Read every value below as a machine-learned estimate of what the stated method would give, not as a calculation or measurement. Some random noise has been added.

The predicted relaxed work of separation (cost per unit area of detaching the film, with the impurity on the more favourable face) for an interface holding Al impurities at 3.6e14 cm⁻² between In(101) and cubic perovskite-type SrMoO$_3$(110) (remark: this method has passed no lab check, and failed one on pairs that react), using surrogate r²SCAN+rVV10, is 1.5 J/m².
Within the surrogate r²SCAN+rVV10 approximation, the relaxed separation work (lower of the values for leaving the impurity on the film or on the substrate) for the Sc(0001)/TaN-terminated ε-Fe2N-type Ta$_2$N(11$\bar{2}$1) stack with F at an areal density of 5.9 nm^-2 between the layers (remark: this method has passed no lab check, and failed one on pairs that react) takes the value 2.7 J/m².
Going by surrogate r2SCAN, the relaxed work of separation (impurity left on the energetically preferred surface) for the Au(111)/CrB-type VB(101) interface after the addition of Cl impurities at 4.4e14 cm⁻² (remark: not checked against measurements) should be 0.59 J/m².
Q: What is the surrogate r2SCAN relaxed work of separation (cost per unit area of detaching the film, with the impurity on the more favourable face) for the Ru(0001)/MnP-type IrSi(011) junction incorporating a sheet density of 8.3e14 F atoms per cm² (remark: not checked against measurements)? A: 0.0 J/m².
At the surrogate r2SCAN level, the relaxed interfacial work of separation for Rh(111)/SiO$_2$(111) (α-cristobalite type) with O at 5.7 atoms per nm² between film and substrate (remark: not checked against measurements) is 0.32 J/m².
Estimated separation energy per unit area (after relaxation, impurity kept on the side that minimizes the energy) for the Bi(0001)/TaN(10$\bar{1}$0) (tungsten carbide type) interface with Si impurities at 8.9e14 cm⁻² (remark: this method has passed no lab check, and failed one on pairs that react) (surrogate r²SCAN+rVV10): about 0.9 J/m².
Within surrogate r2SCAN, the work of separation (relaxed, with the impurity staying on whichever surface gives the lower energy) for the Cu(111)/rock salt-type TiN(110) stack with P at an areal density of 6.3 nm^-2 between the layers (remark: not checked against measurements) comes to about 2.0 J/m².
Modelling the Re(0001)/Ta-terminated CuAl2-type Ta$_2$B(001) interface after the addition of H at a dose of 9.0e14 cm^-2 (remark: this method has passed no lab check, and failed one on pairs that react) with surrogate r²SCAN+rVV10, one finds that the relaxed film-substrate work of separation is about 4.1 J/m².
Surrogate r2SCAN | the interface between Au(111) and rhombohedral trifluoride-type AlF$_3$(11$\bar{2}$0) containing S at 0.75 monolayer coverage (remark: not checked against measurements) | film-substrate work of separation (including relaxation, with the impurity remaining on the surface where it is more stable) | 0.2 J/m²
The value we adopt for the surrogate r²SCAN+rVV10 interfacial work of separation of CuAu(101) on Co2Si-type Ni$_2$Si(210) with 7.3e14 Cl atoms per square centimetre where the two meet (remark: this method has passed no lab check, and failed one on pairs that react) is 0.7 J/m².
The relaxed film-substrate work of separation obtained with surrogate r²SCAN+rVV10 for an overlayer of Ce(001) on C40-type TaSi$_2$(10$\bar{1}$1) with a sheet density of 4.5e14 H atoms per cm² at the buried interface (remark: this method has passed no lab check, and failed one on pairs that react) is 3.0 J/m².
